Calculated results with some random noise added

| Crystal | System | Method | Binding energy (positive if they attract) (F_O(+1) + Fe_Ga(+1) → F_O–Fe_Ga(+2)) [eV] |
|---|---|---|---|
| monoclinic Ga2O3 | (Fe_Ga + F_O) complex | approximate HSE | -0.65 |